ordered SrHf0.75Zr0.25US6 in P-31c by ML-r²SCAN+rVV10 and r²SCAN => Frohlich coupling strength for holes 2.46
MgAl2Se2S2 in R-3m by ML-r²SCAN+rVV10 and r²SCAN => Frohlich coupling strength for holes 2.64
CaDy2Ni2W4O18 in P3 by ML-r2SCAN => Frohlich coupling strength for holes 5.5
Li2HgSiSe2S2 in Fmm2 by ML-r2SCAN => Frohlich coupling strength for holes 2.06
Mo(SH)2 in P212121 by ML-r2SCAN => Frohlich coupling strength for holes 0.32
Pd2Ta2O7 in C2/m by ML-r2SCAN => Frohlich coupling strength for holes 2.85
Pr2HfS5 in Pnma by ML-r2SCAN => Frohlich coupling strength for holes 1.11
KBaTiNbO6 in R3m by ML-r2SCAN => Frohlich coupling strength for holes 3.5
Cs2BaAg2AuCl6F3 in P-1 by ML-r2SCAN => Frohlich coupling strength for holes 6.2
Hf3FeCu2SbO11 in P42nm by ML-r2SCAN => Frohlich coupling strength for holes 4.5
Rb3Bi2Cl9 in P-3m1 by ML-r²SCAN+rVV10 and r²SCAN => Frohlich coupling strength for holes 6.5
ordered BeGeSb1.5P0.5 in C2 by ML-r2SCAN => Frohlich coupling strength for holes 0.048